Q: What does ML-r²SCAN+rVV10 with HSE06 band edges give for ML WS₂ on a Ti₂CCl₂ electrode (remark: this method failed a lab check)?
A: The electron injection barrier is 0.94 eV.

Q: What does ML-r²SCAN+rVV10 with HSE06 band edges give for ML PtSe₂ on a PdTe₂ electrode (remark: this method failed a lab check)?
A: The electron injection barrier is 0.75 eV.

Task: estimate the ML-r²SCAN+rVV10 with HSE06 band edges result for ML ZrS₃ on a ZrTe₂ electrode (remark: this method failed a lab check).
Answer: electron injection barrier 0.36 eV

Q: What does ML-r²SCAN+rVV10 with HSE06 band edges give for ML PtTe₂ on a VSe₂ electrode (remark: this method failed a lab check)?
A: The electron injection barrier is 0.83 eV.

Task: estimate the ML-r²SCAN+rVV10 with HSE06 band edges result for ML SnS₂ on a Ti(0001) electrode (remark: this method failed a lab check).
Answer: electron injection barrier 1.11 eV

Q: What does ML-r²SCAN+rVV10 with HSE06 band edges give for ML BiOCl on a PdBi₂ electrode (remark: this method failed a lab check)?
A: The electron injection barrier is -0.34 eV.

Task: estimate the ML-r²SCAN+rVV10 with HSE06 band edges result for ML HfSe₂ on a Ta(100) electrode (remark: this method failed a lab check).
Answer: electron injection barrier 0.35 eV

Q: What does ML-r²SCAN+rVV10 with HSE06 band edges give for monolayer MoSe2 on RhTe2 (remark: this method failed a lab check)?
A: The electron injection barrier is 0.99 eV.

Task: estimate the ML-r²SCAN+rVV10 with HSE06 band edges result for ML PtS₂ on an Al(110) electrode (remark: this method failed a lab check).
Answer: electron injection barrier 0.97 eV

Task: estimate the ML-r²SCAN+rVV10 with HSE06 band edges result for ML ZrS₃ on a Mg(0001) electrode (remark: this method failed a lab check).
Answer: electron injection barrier 0.01 eV

Task: estimate the ML-r²SCAN+rVV10 with HSE06 band edges result for monolayer PtTe2 on Pd(111) (remark: this method failed a lab check).
Answer: electron injection barrier 1.03 eV

Q: What does ML-r²SCAN+rVV10 with HSE06 band edges give for monolayer PtS2 on AuAl2(111) (remark: this method failed a lab check)?
A: The electron injection barrier is 1.02 eV.

Task: estimate the ML-r²SCAN+rVV10 with HSE06 band edges result for ML ZrNCl on a TaSe₂ electrode (remark: this method failed a lab check).
Answer: electron injection barrier 0.99 eV

Task: estimate the ML-r²SCAN+rVV10 with HSE06 band edges result for monolayer PtSe2 on VN(100) (remark: this method failed a lab check).
Answer: electron injection barrier 0.52 eV

Q: What does ML-r²SCAN+rVV10 with HSE06 band edges give for ML ZrS₃ on a Sn(100) electrode (remark: this method failed a lab check)?
A: The electron injection barrier is 0.11 eV.

Task: estimate the ML-r²SCAN+rVV10 with HSE06 band edges result for ML antimonene on an AuAl₂(111) electrode (remark: this method failed a lab check).
Answer: electron injection barrier 0.73 eV

Q: What does ML-r²SCAN+rVV10 with HSE06 band edges give for monolayer SnS2 on CoSi2(110) (remark: this method failed a lab check)?
A: The electron injection barrier is 0.58 eV.

Q: What does ML-r²SCAN+rVV10 with HSE06 band edges give for ML MoSe₂ on a VSe₂ electrode (remark: this method failed a lab check)?
A: The electron injection barrier is 1.28 eV.

Task: estimate the ML-r²SCAN+rVV10 with HSE06 band edges result for monolayer α-In2Se3 (octahedral In down) on Cu(100) (remark: this method failed a lab check).
Answer: electron injection barrier -0.44 eV

Q: What does ML-r²SCAN+rVV10 with HSE06 band edges give for ML Sb₂Te₃ on a Sb(0001) electrode (remark: this method failed a lab check)?
A: The electron injection barrier is -0.22 eV.

Q: What does ML-r²SCAN+rVV10 with HSE06 band edges give for monolayer SnO on IrTe2 (remark: this method failed a lab check)?
A: The electron injection barrier is 2.26 eV.

Q: What does ML-r²SCAN+rVV10 with HSE06 band edges give for ML arsenene on a NiSi₂(111) electrode (remark: this method failed a lab check)?
A: The electron injection barrier is 0.75 eV.

Q: What does ML-r²SCAN+rVV10 with HSE06 band edges give for ML MoSi₂N₄ on a Bi(0001) electrode (remark: this method failed a lab check)?
A: The electron injection barrier is 0.30 eV.

Q: What does ML-r²SCAN+rVV10 with HSE06 band edges give for ML SnS₂ on a Zn(10-10) electrode (remark: this method failed a lab check)?
A: The electron injection barrier is 0.18 eV.

Q: What does ML-r²SCAN+rVV10 with HSE06 band edges give for ML SnS on a VS₂ electrode (remark: this method failed a lab check)?
A: The electron injection barrier is 1.83 eV.

Task: estimate the ML-r²SCAN+rVV10 with HSE06 band edges result for monolayer WSSe (S side down) on Ta(111) (remark: this method failed a lab check).
Answer: electron injection barrier 0.69 eV

Task: estimate the ML-r²SCAN+rVV10 with HSE06 band edges result for ML GeSe on a Co(0001) electrode (remark: this method failed a lab check).
Answer: electron injection barrier 0.98 eV

Q: What does ML-r²SCAN+rVV10 with HSE06 band edges give for monolayer InSe on Ni(100) (remark: this method failed a lab check)?
A: The electron injection barrier is 0.58 eV.

Task: estimate the ML-r²SCAN+rVV10 with HSE06 band edges result for monolayer InSe on ZrSiSe (remark: this method failed a lab check).
Answer: electron injection barrier 0.83 eV

Q: What does ML-r²SCAN+rVV10 with HSE06 band edges give for ML WS₂ on a Zr(0001) electrode (remark: this method failed a lab check)?
A: The electron injection barrier is 0.76 eV.

Task: estimate the ML-r²SCAN+rVV10 with HSE06 band edges result for ML ZrS₂ on a Rh(110) electrode (remark: this method failed a lab check).
Answer: electron injection barrier 0.65 eV

Q: What does ML-r²SCAN+rVV10 with HSE06 band edges give for ML WS₂ on a NbSe₂ electrode (remark: this method failed a lab check)?
A: The electron injection barrier is 1.75 eV.